These calculated values have been blurred a little, so none is exact.

Approximate HSE06 (VASP, unrelaxed, k points: 2) predicts the segregation energy from the bulk for Ga for Ge in the film (site 6, with 7 Ti and 2 Si as neighbours) at a contact of amorphous Ti0.62(Si,Ge)0.38 on Si0.5Ge0.5, sample 4 to be about -0.52 eV.
According to approximate r2SCAN meta-GGA, the segregation energy per defect for the Rh Σ11(113) grain boundary with B at interstitial sites 1 and 2 equals about -0.1 eV.
Using approximate dielectric-dependent hybrid + spin-orbit coupling, we find that the hole barrier from the first layer into the second for LaAlO3/LaGaO3 on LaAlO3(001) is about -0.28 eV.
Approximate r2SCAN meta-GGA predicts the segregation energy (from the interior of GaP) for the Li interstitial at the interface between GaP and the Si(001) substrate (1.69·10¹⁴ at./cm²) to be -0.35 eV.
Estimated migration barrier (within the (0 0 1) plane) for Br migration by the interstitial mechanism in AlN (P63mc, wurtzite, charge -1) (remark: r2SCAN's barrier changed by +0.30 eV from the smaller supercell to the larger, so it may not be converged in the cell's size) (approximate HSE06 hybrid DFT): 0.93 eV.
[approximate PBE0] The transition level above valence band (0/-1) for La on Zr's site next to a vacancy of O in monoclinic ZrO2 (P21/c) is about 5.2 eV.
As for an interfacial P_Ge or P_Si defect in the Si0.5Ge0.5/Si(111) heterostructure (0.65·10¹⁴ at./cm²) (remark: the alloy is an ordered stand-in), the segregation energy (from the interior of Si0.5Ge0.5) with approximate r2SCAN meta-GGA comes out at about -0.03 eV.
The unrelaxed work of separation for Al3Ti on a HfO2 substrate (remark: a learned potential made the glass), according to approximate r2SCAN meta-GGA, is about 1.99 J/m².
Using approximate HSE06 hybrid DFT, we find that the transition level above valence band (+1/0) for the H_i-Vac_Zr associate in ordered Hf0.5Zr0.5O2 (Pc, No. 7, ordered mixed crystal) (remark: the host may rearrange around v_Zr–H_i(+1); the host may rearrange around v_Zr–H_i(0)) is about 1.5 eV.
When the junction between AlAs and AlGaP (Al fraction 0.875) on AlAs0.3125P0.6875(001) is treated with approximate HSE06 + spin-orbit coupling, the hole barrier from the first layer into the second is 0.55 eV.
The approximate r²SCAN+rVV10 data give the work of separation for tetragonal TiSb2(110) on top of tetragonal BaCu2O2(100) (remark: this method failed a lab check: work of separation) as 1.6 J/m².
The table lists the approximate HSE06 hybrid DFT binding energy (positive if they attract) (between neutral defects) for the Ta_W-Cl_S associate in tungstenite (WS2) (P6_3/mmc, No. 194) as 1.5 eV.
For the Li_Zn-Li_Zn associate in Se1 Zn1, the approximate HSE06 hybrid DFT metastable transition level below conduction band (0/-1) is 1.7 eV.
Note that the approximate r2SCAN meta-GGA energy relative to the main interface site (in place of Ga, in the seventh atomic layer of GaAs) for manganese substituted for gallium or indium at the interface between In0.25Ga0.75As and the GaAs(001) substrate (1.56·10¹⁴ at./cm²) is 0.27 eV.
For C on O's site next to Si on Hf's site in monoclinic HfO2 (P21/c), we find the approximate HSE06 hybrid DFT transition level below conduction band (+3/+2) to be about 2.36 eV.
The hole barrier from the lower sheet into the upper that approximate r²SCAN+rVV10 with HSE06 band edges assigns to 1L-PtSTe/1L-PtS2 (remark: this method failed a lab check: barrier for holes) is about -1.45 eV.
The approximate r²SCAN (Ansatz, relaxing) result for the segregation energy per defect of a (10-12) grain boundary in Ru with its tight atom taken out, in a 3-fold cell is about -1.2 eV.
The segregation energy (from the interior of Si) obtained with approximate r2SCAN meta-GGA for Te substituting for Ge or Si at the Ge/Si(001) heterointerface (0.84·10¹⁴ at./cm²) is about 0.1 eV.
